Machine-learning estimates, not calculations

Calculations on B_Al-K_Al in wurtzite AlN (space group P63mc, no. 186) with ML-estimated hybrid DFT (HSE06) (remark: shallow levels aren't counted) yield a charge-state transition level (0/−) under the CBM of 3.91 eV. With surrogate hybrid DFT (HSE06), we obtain for Ag on Si's site next to Mg on Si's site in α-quartz SiO2 (space group P3221) (remark: shallow levels aren't counted) a charge-state transition level (3−/4−) under the CBM of 2.97 eV. Calculations on As_W-La_W in 2H-WSe2 with surrogate hybrid DFT (HSE06) (remark: shallow levels aren't counted) yield a charge-state transition level (0/−) under the CBM of 0.92 eV. With ML-predicted hybrid DFT (HSE06), we obtain for In_Ti-Y_Ti in anatase TiO2 (remark: shallow levels aren't counted) a charge-state transition level (0/2−) under the CBM of 2.5 eV. Calculations on Cl_i-Cu_i in c-Si with ML-predicted hybrid DFT (HSE06) (remark: shallow levels aren't counted) yield a charge-state transition level (+/0) under the CBM of 0.44 eV. With ML-hybrid DFT (HSE06), we obtain for Lu on Hf's site next to Ta on Hf's site in HfO2 (space group Pca21) (remark: shallow levels aren't counted) a charge-state transition level (5−/6−) under the CBM of 0.25 eV. With ML-estimated hybrid DFT (HSE06), we obtain for S on N's site next to interstitial Be in wurtzite GaN (space group P63mc) (remark: shallow levels aren't counted) a charge-state transition level (3+/+) under the CBM of 0.38 eV. Calculations on Mg_Zn-C_i in wurtzite ZnO with estimated hybrid DFT (HSE06) (remark: shallow levels aren't counted) yield a charge-state transition level (+/0) under the CBM of 0.73 eV. Calculations on F_O-Te_O in monoclinic ZrO2 (space group P21/c, no. 14) with surrogate hybrid DFT (HSE06) (remark: shallow levels aren't counted) yield a charge-state transition level (+/0) under the CBM of 0.32 eV. With ML-hybrid DFT (HSE06), we obtain for Si_Al-N_i in θ-Al2O3 (space group C2/m, no. 12) (remark: shallow levels aren't counted) a charge-state transition level (+/0) under the CBM of 4.41 eV. Calculations on Zn on Sn's site next to interstitial K in rutile SnO2 (space group P42/mnm) with surrogate hybrid DFT (HSE06) (remark: shallow levels aren't counted) yield a charge-state transition level (+/0) under the CBM of 2.25 eV. With ML-estimated hybrid DFT (HSE06), we obtain for V_Al-F_i in zinc-blende AlAs (remark: shallow levels aren't counted) a charge-state transition level (+/0) under the CBM of 1.71 eV. With ML-predicted hybrid DFT (HSE06), we obtain for C_O-Mo_La in A-La2O3 (remark: shallow levels aren't counted) a charge-state transition level (2−/3−) under the CBM of 0.7 eV. Calculations on Ba_C-Mn_i in 4H-SiC with surrogate hybrid DFT (HSE06) (remark: shallow levels aren't counted) yield a charge-state transition level (2+/+) under the CBM of 2.34 eV. With ML-hybrid DFT (HSE06), we obtain for Nb_Si-P_Si in β-Si3N4 (remark: shallow levels aren't counted) a charge-state transition level (−/2−) under the CBM of 1.22 eV. Calculations on Si_N-Mn_i in BN (space group F-43m, no. 216) with ML-hybrid DFT (HSE06) (remark: shallow levels aren't counted) yield a charge-state transition level (3+/2+) under the CBM of 5.74 eV.